Surrogate-model predictions

ML-HSE06 gives the In_Hf-V_Hf complex in monoclinic HfO2 (remark: shallow levels aren't counted) a transition level above valence band (-1/-3) of 2.12 eV.